Estimates for ideal, clean interfaces

Task: estimate the ML-r²SCAN+rVV10 result for R-3m PtCoO2(01-12) on Pnma HfSi(001).
Answer: ideal work of separation (W_sep) 2.63 J/m^2

Q: What does ML-r²SCAN+rVV10 give for I41/amd Sn (101) covered by P63/mmc Co (10-11)?
A: The ideal work of separation (W_sep) is 2.87 J/m^2.

Task: estimate the ML-r²SCAN+rVV10 result for R3m BaTiO3 (11-20) covered by R-3m RbLaSe2 (10-14).
Answer: ideal work of separation (W_sep) 0.64 J/m^2

Q: What does ML-r²SCAN+rVV10 give for Pm-3m Sr3BiN (110) covered by I-42m V3S (110) (remark: this method failed a lab check: work of separation)?
A: The ideal work of separation (W_sep) is 1.22 J/m^2.

Q: What does ML-r²SCAN+rVV10 give for R-3c LaAlO3 (10-14) covered by P2/c ScTaO4 (110)?
A: The ideal work of separation (W_sep) is 2.23 J/m^2.

Q: What does ML-r²SCAN+rVV10 give for R-3m NaScO2 (10-14) covered by Pm-3m VIr3 (110) (remark: this method failed a lab check: work of separation)?
A: The ideal work of separation (W_sep) is 1.13 J/m^2.

Q: What does ML-r²SCAN+rVV10 give for I4/mcm Zr2Ni (101) covered by P63/mmc Hf (10-10)?
A: The ideal work of separation (W_sep) is 3.55 J/m^2.

Task: estimate the ML-r²SCAN+rVV10 result for P-3c1 Mg4Nb2O9 (0001) covered by Pm-3m MgAu (111) (remark: this method failed a lab check: work of separation).
Answer: ideal work of separation (W_sep) 1.19 J/m^2